Formula  Symmetry  Method  Remark  Result
Ac1 La1 N2  Pmn21  ML-HSE06  -  estimated energy band gap 1.19 eV
Ag2 K1 Te2  I4/mmm  ML-r²SCAN+rVV10  without LO-TO splitting  maximum zone-center phonon frequency (no LO-TO splitting) 160 1/cm